## solid solution of lithium in copper at a temperature of 650 K
ML-DFT-r2SCAN results
free energy of solute segregation to grain boundaries: -0.24 eV

## Ni in Ru at 600 K
ML-DFT-r2SCAN results
free energy of solute segregation to grain boundaries: -0.38 eV

## solid solution of iodine in silver at a temperature of 600 K
ML-DFT-r2SCAN results
free energy of solute segregation to grain boundaries: -0.63 eV

## solid solution of yttrium in ruthenium at a temperature of 450 K
ML-DFT-r2SCAN results
free energy of solute segregation to grain boundaries: -1.15 eV

## solid solution of hydrogen in gold at a temperature of 600 K
ML-DFT-r2SCAN results
free energy of solute segregation to grain boundaries: -0.13 eV

## solid solution of selenium in copper at a temperature of 550 K
ML-DFT-r2SCAN results
free energy of solute segregation to grain boundaries: -0.82 eV

## solid solution of tin in tantalum at a temperature of 800 K
ML-DFT-r2SCAN results
free energy of solute segregation to grain boundaries: -0.43 eV

## solid solution of fluorine in iridium at a temperature of 450 K
ML-DFT-r2SCAN results
free energy of solute segregation to grain boundaries: -1.59 eV

## Mn in Cu at 800 K
ML-DFT-r2SCAN results
free energy of solute segregation to grain boundaries: -0.23 eV

## solid solution of carbon in aluminum at a temperature of 650 K
ML-DFT-r2SCAN results
free energy of solute segregation to grain boundaries: -0.47 eV

## solid solution of mercury in silver at a temperature of 450 K
ML-DFT-r2SCAN results
free energy of solute segregation to grain boundaries: -0.15 eV

## solid solution of thallium in aluminum at a temperature of 400 K
ML-DFT-r2SCAN results
free energy of solute segregation to grain boundaries: -0.77 eV